formula  space group  method  electronic contribution to the dielectric constant
CuRbCsF$_{4}$  P-1  ML-HSE06  2.2